crystal	space group	theory	α_V/3 at 300 K [ppm/K]
orthorhombic AgHgPd4Y	#65	ML-r²SCAN	14.4